| crystal | space group | case | theory | remark | formation energy with Fermi level in mid gap [eV] |
|---|---|---|---|---|---|
| YSm3O6 | #148 | O_{i} defect, in the growth that favours it most | ML-r2SCAN with HSE06 band edges | further charges may be stable | 0.4 |